Machine-learning estimates, not calculations

Formula; Theory; Remark; Work of separation [J/m²]
Fm-3m Pt(110) on R-3 MnTiO3(01-12); surrogate r2SCAN+rVV10; this method failed a lab check: work of separation; 1.7
Im-3m Na(110) on P-3m1 Ta2C(0001); surrogate r2SCAN+rVV10; -; 1.4